Surrogate-model predictions

According to ML-predicted HSE06, a nearest-neighbor pair of interstitial Mn and a Si_C substitution in 4H-SiC (remark: shallow levels aren't counted) has an energy of the +3/+2 transition above the valence band top of 0.6 eV.

At the ML-HSE06 level, Y on Hf's site next to interstitial vanadium (V, which isn't a vacancy) in monoclinic HfO2 (space group P21/c) (remark: shallow levels aren't counted) shows a transition level ε(-1/-2) measured from the VBM of 5.16 eV.

At the estimated HSE06 level, a Be_Zr substitution next to substitutional Hf on the Zr sublattice in monoclinic ZrO2 (remark: shallow levels aren't counted) shows a +1/0 ionization level above the VBM of 0.77 eV.

At the ML-HSE06 level, substitutional Au on the Si sublattice next to interstitial Co in silicon (remark: shallow levels aren't counted) shows a +1/0 ionization level above the VBM of 0.3 eV.